* InAs/In0.5625Al0.4375P interface, pseudomorphic on InAs(001): ML-HSE06 + SOC (remark: this method failed a lab check) electron barrier from the first layer into the second 0.84 eV
* CdS0.4375Se0.5625/Ge on AlAs0.75Sb0.25(001): ML-HSE06 + SOC (remark: this method failed a lab check) electron barrier from the first layer into the second 0.31 eV
* Hg0.5Zn0.5Se/GaAs0.0625Sb0.9375 on InP(001): ML-HSE06 + SOC (remark: this method failed a lab check) electron barrier from the first layer into the second 1.03 eV
* Si0.6875Ge0.3125/Si0.1875Ge0.8125 interface, pseudomorphic on Si0.375Ge0.625(001): ML-HSE06 + SOC (remark: this method failed a lab check) electron barrier from the first layer into the second 0.44 eV
* GaAs0.5P0.5/Si0.3125Ge0.6875 on GaAs(001): ML-HSE06 + SOC (remark: this method failed a lab check) electron barrier from the first layer into the second -0.29 eV
* InAs/Si0.09375Ge0.78125Sn0.125 interface, pseudomorphic on GaAs(110): ML-HSE06 + SOC (remark: this method failed a lab check) electron barrier from the first layer into the second 0.38 eV
* MgSe0.75Te0.25/GaSb interface, pseudomorphic on ZnTe(001): ML-HSE06 + SOC (remark: this method failed a lab check) electron barrier from the first layer into the second -0.32 eV
* Al0.0625Ga0.9375As0.4375Sb0.5625/In0.3125Al0.6875As0.25Sb0.75 interface, pseudomorphic on InP0.75Sb0.25(001): ML-HSE06 + SOC (remark: this method failed a lab check) electron barrier from the first layer into the second 0.69 eV